A fitted model's guesses for possibly hypothetical materials.

ML-HSE predicts that a-Si18Te11Se71 (remark: a learned potential made the glass) has an estimated gap without tail states of 2.23 eV.
ML-HSE predicts that a-Ga22As19Te33S26 (remark: a learned potential made the glass) has an estimated gap without tail states of 1.70 eV.
ML-HSE predicts that a-Ge15Si6S79 (remark: a learned potential made the glass) has an estimated gap without tail states of 3.24 eV.
ML-HSE gives amorphous Sb50Mg36La14 oxynitride with 26% N (remark: a learned potential made the glass) an estimated gap with tail states of 3.12 eV.
ML-r²SCAN predicts that amorphous Si69Sr31 oxynitride with 26% N (remark: a learned potential made the glass) has an estimated gap with tail states of 3.42 eV.
ML-r²SCAN predicts that amorphous 78.8GeO2·13.9Sc2O3·7.3Ga2O3 (remark: a learned potential made the glass) has an estimated gap with tail states of 3.62 eV.
ML-HSE predicts that amorphous Sb97La3 oxynitride with 20% N (remark: a learned potential made the glass) has an estimated gap with tail states of 2.80 eV.
ML-r²SCAN predicts that amorphous 35.1Al2O3·55.4SiO2·9.5TiO2 (remark: a learned potential made the glass) has an estimated gap with tail states of 3.22 eV.
ML-r²SCAN predicts that a-Si0.41Sr0.34Al0.25O0.833N0.468 (remark: a learned potential made the glass) has an estimated gap with tail states of 2.97 eV.
ML-HSE gives amorphous 90.7SiO2·9.3Ta2O5 (remark: a learned potential made the glass) an estimated gap with tail states of 5.60 eV.
ML-HSE predicts that amorphous Sc48Si33Al19 oxynitride with 21% N (remark: a learned potential made the glass) has an estimated gap with tail states of 4.32 eV.
ML-HSE gives amorphous Si46Al38Y16 oxynitride with 6% N (remark: a learned potential made the glass) an estimated gap with tail states of 5.06 eV.
ML-r²SCAN gives amorphous 57SiO2·43SrO (remark: a learned potential made the glass) an estimated gap with tail states of 4.28 eV.
ML-r2SCAN+D3 predicts that a-Ge31As22Se47 (remark: a learned potential made the glass) has an estimated gap without tail states of 1.46 eV.
ML-r2SCAN+D3 predicts that Ga63Ge10Si27 metallic glass (remark: a learned potential made the glass) has an estimated gap without tail states of 1.69 eV.
ML-HSE predicts that amorphous Ge35Si11Sb9Se24Te21 (remark: a learned potential made the glass) has an estimated gap without tail states of 1.53 eV.
ML-HSE predicts that a-Ga11As43Se46 (remark: a learned potential made the glass) has an estimated gap without tail states of 1.98 eV.
ML-r²SCAN gives amorphous 52GeO2·28MgO·20ZrO2 (remark: a learned potential made the glass) an estimated gap with tail states of 3.75 eV.
ML-HSE gives a-Ge16As43Te41 (remark: a learned potential made the glass) an estimated gap without tail states of 1.42 eV.
ML-HSE gives amorphous Si75Ti20Ta5 oxynitride with 12% N (remark: a learned potential made the glass) an estimated gap with tail states of 3.58 eV.
ML-HSE gives amorphous 75Al2O3·14La2O3·11Ga2O3 (remark: a learned potential made the glass) an estimated gap with tail states of 5.18 eV.
ML-r²SCAN gives amorphous 58.9SiO2·35.8SrO·5.3Al2O3 (remark: a learned potential made the glass) an estimated gap with tail states of 4.34 eV.
ML-r²SCAN predicts that a-Si0.6Y0.32La0.08O1.494N0.204 (remark: a learned potential made the glass) has an estimated gap with tail states of 3.89 eV.
ML-HSE gives amorphous 92.1SiO2·5.8Al2O3·2.1TiO2 (remark: a learned potential made the glass) an estimated gap with tail states of 5.32 eV.
ML-HSE predicts that amorphous Si58Mg22Ti20 oxide (remark: a learned potential made the glass) has an estimated gap with tail states of 4.46 eV.
ML-HSE gives amorphous Al43Y30Ge27 oxynitride with 25% N (remark: a learned potential made the glass) an estimated gap with tail states of 4.01 eV.
ML-HSE gives a-Si17As28S55 (remark: a learned potential made the glass) an estimated gap without tail states of 2.91 eV.
ML-r²SCAN gives amorphous 50Al2O3·36.1SiO2·13.9Y2O3 (remark: a learned potential made the glass) an estimated gap with tail states of 4.41 eV.
ML-HSE predicts that amorphous Si48Al45La7 oxynitride with 40% N (remark: a learned potential made the glass) has an estimated gap with tail states of 4.24 eV.
ML-HSE predicts that amorphous 55Al2O3·29.5SiO2·15.5SrO (remark: a learned potential made the glass) has an estimated gap with tail states of 5.30 eV.
ML-r²SCAN gives a-Y0.44Si0.35Sc0.21O1.117N0.372 (remark: a learned potential made the glass) an estimated gap with tail states of 3.37 eV.
ML-r²SCAN predicts that amorphous 70.1SiO2·20.8Y2O3·9.1Ta2O5 (remark: a learned potential made the glass) has an estimated gap with tail states of 4.20 eV.